{"compound": "Ag", "space_group": "#225", "system": "dilute Mn solute", "method": "ML-r2SCAN meta-GGA", "solution energy relative to the elemental solute [eV]": 0.21}